Estimated by a model fitted to DFT

monoclinic HfO2, complex of substitutional Si on the O sublattice and an extra, interstitial O atom by ML-estimated HSE06 (remark: shallow levels aren't counted) → ε(-2/-4) above the valence band maximum 4.3 eV